Estimated by a model fitted to DFT

crystal & space group & system & theory & remark & result \\
\hline
HfO2 & Pca21 & Cu atom at an interstitial site beside Y in place of one Hf atom & ML-predicted HSE06 & - & binding energy evaluated at the host's own trapped hole's level 0.17 eV \\
rhombohedral YOF & - & La in interstitial configuration [+3] & surrogate HSE06 & - & long-range migration barrier 2.36 eV \\
bixbyite Y2O3 & - & complex of S substituting for O and Zn in place of one Y atom & estimated HSE06 & - & neutral-state association energy 2.04 eV \\
wurtzite ZnO & P63mc & Si atom occupying an O site paired with a Cr_i interstitial & ML-estimated HSE06 & shallow levels aren't counted & +3/+2 thermodynamic level below the CBM 1.93 eV \\
HfZrO4 & Pc & interstitial Ca atoms with charge +2, ordered ferroelectric & ML-predicted r2SCAN & - & activation energy for migration 2.13 eV \\
zinc-blende GaAs & F-43m & vacant As site with the Cl_i defect as its nearest neighbour & surrogate HSE06 & shallow levels aren't counted & ε(-1/-2) above the valence band maximum 1.21 eV \\
beta-Si3N4 & P63/m & nearest-neighbor pair of interstitial C and substitutional Zr on the Si sublattice & surrogate HSE06 & - & binding energy (Fermi level at the valence band's top) 0.7 eV \\
wurtzite AlN & - & Fe on Al's site next to Re on Al's site & surrogate HSE06 & shallow levels aren't counted & transition level above valence band (+3/+2) 0.59 eV \\
TiN & Fm-3m & B_Ti + V_Ti complex, rock-salt & ML-predicted r2SCAN & - & migration energy 3.09 eV \\
TiO2 & P42/mnm & +3 state of Mn(i), rutile & estimated r2SCAN & - & hopping barrier for long-range diffusion 0.88 eV \\
sinoite (Si2N2O) & - & first-neighbour pair formed by C at a site normally held by N and the Te_O substitutional defect & ML-predicted HSE06 & - & binding energy of the pair in charge state 0 0.39 eV \\
WC-type TaN & - & Cu on the N site paired with a N vacancy & ML-r2SCAN & - & migration energy 4.73 eV \\
bulk 2H-WS2 & - & Si_W-Cl_i complex & ML-predicted HSE06 & shallow levels aren't counted & transition level above valence band (0/-1) 0.18 eV \\
SiC & - & +3 state of Fe_C with a neighbouring V_C, 3C & surrogate r2SCAN & - & diffusion barrier 6.23 eV \\
LiTaO3 & - & 0 state of mobile interstitial Ar, rhombohedral & ML-predicted HSE06 & - & migration barrier 0.93 eV \\
zinc-blende InP & - & As on In's site next to Sn on In's site & ML-predicted HSE06 & shallow levels aren't counted & distance of the +3/+2 level below the conduction band 1.04 eV \\
alpha-SnO & P4/nmm & Y_Sn substitutional defect immediately neighbouring one Sr atom in place of a host Sn atom & ML-predicted HSE06 & - & Fermi-level-dependent binding energy at the valence band's top -0.02 eV \\
θ-Al2O3 & - & W_Al substitutional defect next to interstitial Cu & ML-predicted HSE06 & - & binding energy for W_Al(0) + Cu_i(+1) → W_Al–Cu_i(+1) 0.62 eV \\
wurtzite GaN & - & nearest-neighbor pair of a Ni_i interstitial and a germanium atom occupying a gallium site & ML-HSE06 & - & binding energy of the +2 complex -0.61 eV \\
WSe2 & - & Hf atom at an interstitial site, q = 0, bulk 2H & ML-estimated r2SCAN & - & activation energy for migration 1.65 eV \\
MgO & Fm-3m & first-neighbour pair formed by Ti substituting for Mg and the Ag-on-Mg substitution & ML-HSE06 & - & association energy for Ag_Mg(0) + Ti_Mg(+2) → Ag_Mg–Ti_Mg(+2) 0.17 eV \\
diamond cubic Si & Fd-3m & complex of a Pd atom occupying a Si site and a Se_Si substitution & surrogate HSE06 & - & binding energy for E_F pinned at mid-gap 1.34 eV \\
zinc-blende GaP & F-43m & O on P's site next to W on Ga's site & ML-estimated HSE06 & shallow levels aren't counted & distance of the +1/0 level below the conduction band 1.2 eV \\
2H-MoS2 & - & In at a site normally held by Mo next to W on the Mo sublattice & estimated HSE06 & - & complex binding energy, In_Mo(-2) + W_Mo(0) → In_Mo–W_Mo(-2) -0.06 eV \\
cubic diamond (C) & - & V_C-N_i pair & ML-HSE06 & - & binding energy (positive if they attract) (v_C(+1) + N_i(+1) → v_C–N_i(+2)) 5.91 eV \\
fluorite CaF2 & - & As on F's site next to N on F's site & ML-estimated HSE06 & - & binding energy associated with As_F(+2) + N_F(+1) → As_F–N_F(+3) 3.91 eV \\
crystalline InGaZnO4, with Ga and Zn ordered in rows & - & substitutional Li on the Ga site and the Be_Zn substitutional defect on neighbouring sites & ML-HSE06 & - & binding energy with the Fermi level at mid-gap 0.09 eV \\
monoclinic ZrO2 & - & complex of the Ni interstitial and interstitial K at nearest-neighbour separation & ML-HSE06 & - & binding energy of the pair in charge state +2 -0.09 eV \\
hafnon, HfSiO4 & - & beryllium interstitial paired with a nickel interstitial & ML-estimated HSE06 & - & binding energy, neutral complex from neutral partners 0.73 eV \\
germanium & - & 1NN complex of Au occupying one Ge site with the C-on-Ge substitution & surrogate HSE06 & shallow levels aren't counted & 0/-1 charge-state transition energy above the VBM 0.19 eV \\
bixbyite In2O3 & - & diffusing B interstitials in charge state -1 & ML-predicted HSE06 & - & migration enthalpy 1.79 eV \\
bulk hexagonal BN & - & nearest-neighbour pair of a single P atom replacing B and the C_B substitutional defect & ML-predicted HSE06 & shallow levels aren't counted & transition level below conduction band (+1/0) 1.75 eV \\